PdSb on Ga2AsP(001)
functional: ML-r2SCAN with HSE06 band edges
remark: this method failed a lab check
n-type Schottky barrier height: 1.20 eV

(103)-oriented NbPt5Ga2 surface [Pnma]
functional: an ML model of the study of adsorption in HSE06 (starting from r2SCAN's structures)
ΔE_ads(CO) at the HSE06 level: -1.60 eV

perovskite LuLaO3
functional: ML-DFT-r2SCAN
electron effective mass m*: 4.7 m_e

ZnSe(001)–La3In interface
functional: ML-DFT-r2SCAN
interfacial energy γ: -2.92 J/m²

a-In46Si24Se30 (at.%)
functional: ML-DFT-r2SCAN
remark: a learned potential made the glass
low-frequency dielectric constant: 22.7

Pb(111)/ScPO4(100) (zircon structure) stack
functional: ML-r2SCAN+rVV10
remark: this method failed a lab check
interface separation energy: 0.36 J/m²

a-La2O3–CaO–Ta2O5 (61.9 mol% La2O3, 30.5 mol% CaO, 7.6 mol% Ta2O5)
functional: ML-r2SCAN with HSE06's shift
remark: a learned potential made the glass; this method failed a lab check
estimated Tauc bandgap Eg: 4.90 eV

Cs17CdSe6I7 [C2/m], temperature: 300
functional: ML-r2SCAN+rVV10
lattice contribution to the thermal conductivity at 300 K (directional average, single isotope per element, r2SCAN + BTE): 0.284 W/m-K

P4mm BaTiO3(100) with a Cmc21 SrBi2Ta2O9(100) overlayer, fit 2
functional: ML-r2SCAN+rVV10 with HSE06 band edges
valence band offset Ev(film) − Ev(substrate): 0.05 eV

Cd2Pd2In [P4/mbm], neutral Va_{Cd}, Cd-rich growth conditions
functional: ML-DFT-r2SCAN
ΔEf: 1.14 eV

Hf solute in Cu at 500 K
functional: ML-DFT-r2SCAN
GB segregation free energy: -0.86 eV

Ca3C3Te [P1]
functional: ML-DFT-r2SCAN
remark: without LO-TO splitting
maximum zone-center phonon frequency (no LO-TO splitting): 1747 cm⁻¹

Zr2BaGa5 [P4/mmm], (112) surface
functional: an ML model of the study of adsorption in HSE06 (starting from r2SCAN's structures)
adsorption energy E_ads of O at the HSE06 level: -1.65 eV

Sb2MgAl5 [Pbam]
functional: ML-DFT-r2SCAN
estimated electronic band gap: 0.00 eV

(101)-oriented Ta5Ru6Sn surface [P2/m]
functional: ML-DFT-r2SCAN
WF: 4.34 eV

(011)-oriented SrSiPb2WO8 surface [P-1]
functional: ML-r2SCAN+U
ionization potential: 5.86 eV

Na2CrAgBi2Te3 [P4/nmm], neutral Va_{Te}, Te-rich growth conditions
functional: ML-DFT-r2SCAN
ΔEf: 1.97 eV

a-Si0.76Ta0.24O1.85N0.18
functional: an ML model of a learned potential
specific mass: 3.49 g/cm^3

Ti solute in Cu at 750 K
functional: ML-DFT-r2SCAN
GB segregation free energy: -0.43 eV

AuS [Imma]
functional: ML-DFT-HSE06
electronic dielectric constant: 9.0

CaTaN2 [Fd-3m]
functional: ML-DFT-r2SCAN
free-carrier plasma frequency: 4.85 eV

Mn7W(CO3)16 [F-43m]
functional: ML-DFT-r2SCAN
E_f: -1.52 eV atom⁻¹

BaLi2Se2 [Pnma]
functional: ML-DFT-r2SCAN
static relative permittivity: 12.0

Sn(100)/YF3(010) (β-YF3 structure) stack
functional: ML-r2SCAN+rVV10
remark: this method failed a lab check
interface separation energy: 0.28 J/m²